# A fitted model's guesses (not calculations)

[ML-DFT-r2SCAN] Nd2HoAl3Si6Ru3 (No. 12) (remark: 4f levels left out): estimated band gap = 0.00 eV